Estimates, from a fitted model

# ML-estimated refractive index; ML-estimated formation enthalpy [eV/atom]; ML-estimated thermal conductivity [W/m·K]
CoHS2 2.99 -0.41 6.0
GaO8Sr4Ta 1.96 -3.12 1.7
Cs2SnI5.16Cl0.84 1.97 -1.15 0.38
InSb0.98N0.02 3.90 -0.13 7.3
Ge2LiO6Sc 1.79 -2.56 5.4
Cs2Ba2Cr3O12 1.83 -2.33 1.4
Ba0.01Hg0.99Ga2Se4 2.81 -0.62 1.2
Rb2Ba2S3O12 1.58 -2.34 1.2
O5Pr2Se2Sn2 2.40 -2.44 3.2
F22S4Te5 1.65 -1.63 0.9
LiRhF4 1.71 -2.27 3.4
CdH3K 1.85 -0.13 2.2
Al7InN8 (space group Cm, monoclinic) 2.15 -1.42 21
F21Rb5Ti4 1.47 -3.48 1.4
As5Cd3MgSnY 3.93 -0.49 1.2
Gd5Lu11O24 (space group P1, triclinic) 1.96 -3.86 5.3
F4H8N2Sn 1.55 -1.11 1.1
Sc2PtO5 2.30 -2.68 7.2
Ba3Ge2O6Sr 2.07 -2.59 1.3
Pb0.34Cd0.66F2 1.63 -2.38 1.5
F3H4NZn 1.46 -1.49 1.9
Pb0.589Cd0.292Sn0.0119Sr0.1071F2 (space group Fm-3m, cubic) 1.70 -2.55 0.68
Ca0.92Zn0.08MgC2O6 1.65 -2.38 4.7
CdK3O8 1.56 -0.95 1.2
Br2O6Sr 1.69 -0.82 1.6
F2Mg3O4Ti 1.82 -3.34 4.7
Ag8CeO6 2.69 -0.84 0.9
SbSBr3Cl6 2.04 -0.52 0.64
InSi2HS6 2.24 -0.72 1.4
Cu0.28Ag0.72I 2.17 -0.34 0.30
Er0.9La0.1Cr0.68Fe0.32O3 (space group Pnma, orthorhombic) 2.26 -3.09 3.1
As3CsHO10V 1.75 -1.70 1.7